A fitted model's guesses for real and hypothetical materials

We ran ML-r²SCAN+rVV10 on GeNiSb2 (101) (space group I4/mmm, No. 139) and found that its work function φ is 4.6 eV.

When Cu3Au(111) on top of tetragonal zirconia-structured HfO2(101) is calculated with ML-r²SCAN+rVV10 (remark: this method failed a lab check), the work of separation is 0.9 J/m².

When Mg in Mo at 700 K is calculated with ML-r²SCAN, the ΔG_seg at grain boundaries is -0.5 eV.

When Sb0.02Te0.59Se0.39 glass is calculated with ML-r²SCAN+rVV10 (remark: a learned potential made the glass), the ρ is 5.3 g/cc.

When a missing Na atom (v_Na) in TaLaNaCsO5 (space group P4/nmm, No. 129) is calculated with ML-r²SCAN with HSE06 band edges (remark: further charges may be stable), the acceptor ionization energy (-/0) is 1.2 eV.

When Tc13Ti2Ge3 (space group P4/nmm, No. 129) is calculated with ML-r²SCAN+rVV10, the rigidity modulus is 128 GPa.

When Zr2C (space group Fd-3m, No. 227) is calculated with ML-r²SCAN, the α_V/3 at 300 K is 5 ppm/K.

We ran ML-r²SCAN on Fe2SrBaHN3 (space group P-1, No. 2) (remark: without LO-TO splitting) and found that its maximum zone-center phonon frequency (no LO-TO splitting) is 1181 cm⁻¹.

We ran ML-r²SCAN+rVV10 on the (11-22) surface of La6AlSb2 (space group P-62m) and found that its work function φ is 3.0 eV.

We ran ML-r²SCAN on MgPd in contact with 4H-SiC(0001) and found that its energy per unit interface area is 1.8 J/m².

We ran ML-r²SCAN on a dilute Pt solute in Mo (space group Im-3m) and found that its solution energy E_sol (elemental solute reference) is 0.3 eV.

When the Rh(111)/ML GeSe contact is calculated with ML-r²SCAN+rVV10 with HSE06 band edges (remark: this method failed a lab check), the n-type Schottky barrier height is 0.8 eV.

We ran ML-r²SCAN on LuO2H (space group P42/m, No. 84) and found that its ε_∞ is 3.6.

We ran ML-r²SCAN on GeO2 (101) (space group I41/amd, No. 141) and found that its valence band maximum below the vacuum level is 8.4 eV.

We ran ML-r²SCAN with HSE06 band edges on interstitial La in SrLa2S2F4 (space group I4/mmm) (in the growth that favours it most) (remark: further charges may be stable) and found that its defect formation energy E^f for a mid-gap Fermi level is 3.3 eV.

When C0.46S0.54 glass (ρ = 2.380 g/cm³) is calculated with ML-r²SCAN+rVV10 (remark: a learned potential made the glass), the energy of formation is 0.2 eV atom⁻¹.